Estimates, from a fitted model

# ML-estimated lattice thermal conductivity κ_L [W m⁻¹ K⁻¹]; ML-estimated highest zone-center phonon frequency [THz]
Sr3AlP3 = 1.87 12
Sr3Zn6Sb8As2 = 1.12 6.3
Te3Cu0.01Sb0.02Bi1.98 = 0.95 4.1
CuNiS2 = 6.1 11
TiSO = 4.44 18
Nb0.72Ba0.08CoSb = 3.34 8.7
Ce0.85Pr0.15Ni1.72As2 = 3.25 7.9
CuCrTe2 = 1.30 7.4
MnSbAu0.5Mg0.5 = 1.69 6.8
FeNiS2 = 7.2 11
Ce0.91Fe3.7Pd0.3Sb11.97 = 1.34 7.7
V3SnBi3Rh3S9 = 2.24 12
AgLaTe2 = 0.79 4.3
VCdAu2 = 2.12 5.2
PtSnTa = 4.68 5.7
Sr0.8415Ca0.0085Sb12Ru4 = 1.89 7.1
GdAg2BiSe4 = 0.51 5.5
SrZr(NSb)2 = 2.61 17
RuSi0.09Sn2Te0.91 = 1.61 8.6
ZnTi(RhSb)2 = 2.76 7.9
ZnGaPb = 1.55 5.1
Eu5Al2Sb6 = 1.15 7.5
Dy2TeI = 2.72 5.1
Sr5Ga2Cl6 = 1.65 6.6
Ho5(AlSb)2 = 2.76 8.6
Y2MgS4 (Fd-3m, no. 227) = 5.9 10
Sr3Si2P4 = 2.84 15
CuPSe = 4.39 12
NbZnBi = 3.30 7.2
ScMnS2 = 6.3 10
Au12K23Mg9 = 1.03 6.1
GeLa2S4 = 1.13 10